Estimates, from a fitted model

For each compound: ML-estimated band gap energy [electron-volts]; ML-estimated highest phonon frequency [cm⁻¹]; ML-estimated total thermal conductivity [W/m·K]; ML-estimated energy of formation [eV atom⁻¹]
Sn0.03Ge0.97Se | 1.13, 230, 1.39, -0.28
Pd0.95Pt0.05S | 0.91, 410, 7.5, -0.39
NaSbS2O8 | 4.60, 1200, 1.59, -1.64
Gd2Zn3SiP2O5 | 2.59, 740, 2.17, -2.31
cubic WVRbO6 (space group Fd-3m, No. 227) | 2.68, 1100, 1.70, -2.34
Sr1.92Ba0.08CrReO6 | 0.15, 770, 3.56, -2.59
AlPrSe3 | 2.03, 350, 0.86, -1.66
BiAsSe4 | 1.04, 290, 0.75, -0.17
La0.74Bi1.26S3 | 1.12, 300, 0.71, -1.10
MnNaPSe4 | 2.14, 440, 1.43, -0.65
In2O2.76N0.24 | 2.84, 730, 6.1, -1.74
Sn3MnNa2S8 | 1.67, 360, 1.09, -0.80
Ba0.01Ca0.99FeSO | 1.74, 600, 3.25, -1.94
CuH4Cl3N | 2.91, 2400, 1.14, -0.64
ReCs2H9 | 5.07, 2000, 1.44, -0.24
Zr0.98Cu0.02O2 | 5.03, 740, 7.3, -3.78
K2Ni3Se4 | 0.84, 280, 1.89, -0.71
N3TeS4Cl5 | 2.58, 1100, 1.34, 0.01
La0.98Sr0.08Fe0.92O3 | 2.26, 660, 4.85, -2.89
Yb2BaO4 | 4.36, 600, 2.78, -3.55
GeH5CI0.17Cl2.83P2 | 3.18, 2600, 1.42, -0.38
Ce0.61Eu0.39O1.925 | 2.96, 530, 6.8, -3.68
HfCs2Br6 | 4.20, 220, 0.54, -1.98
hexagonal Na2.94K0.06Bi (space group P6_3/mmc, No. 194) | 0.18, 190, 1.30, -0.46